Values estimated by a neural network for materials that may not exist

Crystal, Space group, Case, Method, Remark, Result
Cu1 Ge1 O6 Y2, C2/m, -, ML-r²SCAN+U, -, mean electron effective mass 7.0 m_e
Ba2 Ca2 P2 Se1, P21/m, -, ML-r2SCAN meta-GGA, -, electronic permittivity by r2SCAN 6.07
monolayer SnS on Re(0001), -, -, ML-r²SCAN+rVV10, -, unrelaxed work of separation 2.66 J/m²
W (100) (Im-3m)/tetragonal PbTiO3 (210), -, -, ML-r²SCAN+rVV10, this method failed a lab check, work of separation 2.85 J/m²
trigonal Sb2Te (0001)/orthorhombic SiS2 (010), -, -, ML-r²SCAN+rVV10, this method failed a lab check, work of separation 0.19 J/m²
a-Al2O3–Mo3Ga interface, -, -, ML-r2SCAN meta-GGA, a learned potential made the glass, unrelaxed work of separation 1.23 J/m²
Os(0001) on Sn-ended CaSnO3(010) (orthorhombic perovskite structure), -, -, ML-r²SCAN+rVV10, this method failed a lab check, work of separation 2.44 J/m²
BaPd2(P2O7)2, P-1, -, ML-r²SCAN+U, -, shear modulus 29.7 GPa
Ga6 Hf3 O17 Zr1, P4/mmm, -, ML-GW (G0W0 from r²SCAN), -, predicted band gap 5.17 eV
amorphous Sb78Al22 oxynitride with 40% N, -, -, an ML model of a learned potential, -, density 4.95 g/cm³
vanadium(IV) carbonate (V(CO3)2), P21/c, at a temperature of 300 K, ML-r²SCAN+U, -, isotopically pure lattice thermal conductivity 3.4 W/(m K)
Cu3 Ni1 Sr3, C2/m, -, ML-r2SCAN meta-GGA, -, bulk modulus 35.8 GPa